A fitted model's guesses for materials that may not exist (not calculations).

At the ML-r2SCAN+rVV10 level, La2Al2O in P4/mmm shows a ρ0λ product of 25.1 ×10⁻¹⁶ Ω m².
At the ML-r2SCAN level, Zr3Cu2Co4 in C2/m shows a ρ0λ product of 22.5 ×10⁻¹⁶ Ω m².